Surrogate-model predictions

Crystal; Symmetry; System; Theory; Remark; Result
bulk 2H-molybdenum(IV) sulfide; -; migration of the niobium interstitial, q=+2; ML-r²SCAN; -; migration barrier 1.52 eV
zinc-blende InP; F-43m; Se on P's site next to interstitial vanadium (V, which isn't a vacancy); ML-HSE; -; pairing energy for Se_P⁺ + vanadium_i⁰ + e⁻ → (Se_P-vanadium_i)⁰ (positive if bound) 0.23 eV
low quartz (silicon(IV) oxide); -; pair made of an interstitial sodium atom and an interstitial sodium atom (Na_i–Na_i); surrogate HSE; -; pairing energy for Na_i⁺ + Na_i⁺ → (Na_i-Na_i)²⁺ (positive if bound) -1.08 eV
wurtzite AlN; P63mc; Ag on Al's site next to interstitial Li; surrogate HSE; shallow levels aren't counted; E_c − ε(+/0) 4.98 eV
ordered zinc-blende SiGe; -; migration of the gold interstitial, q=0; ML-r²SCAN; -; migration barrier 0.56 eV
wurtzite gallium mononitride; P63mc; pair made of gallium-site titanium and gallium-site barium (Ti_Ga–Ba_Ga); ML-HSE; -; pairing energy for Ba_Ga⁻ + Ti_Ga⁺ → (Ba_Ga-Ti_Ga)⁰ (positive if bound) 0.83 eV
indium gallium zinc oxide; P2/m; pair made of indium-site yttrium and zinc-site manganese (Y_In–Mn_Zn), ordered alloy structure; ML-estimated HSE; shallow levels aren't counted; ε(2+/+) − E_v 0.47 eV
cubic yttrium(III) oxide; Ia-3; pair made of yttrium-site boron and yttrium-site aluminum (B_Y–Al_Y); ML-estimated HSE; shallow levels aren't counted; ε(2-/3-) − E_v 5.53 eV